Neural-network predictions for materials that may not exist (not first-principles results)

Se1 Si2 in No. 63, H$_{i}$ by an ML model of the study of a defect (r²SCAN+rVV10, against HSE06's band edges) (remark: further charges may be stable) → E$_{form}$ (mid-gap Fermi level, growth conditions favoring the defect) 1.66 eV
Nb2 O9 Sr4 in No. 176, W$_{Nb}$, at the chemical potential limit most favorable to the defect by ML-r²SCAN with HSE06 band edges (remark: further charges may be stable) → formation energy with the Fermi level at midgap -0.75 eV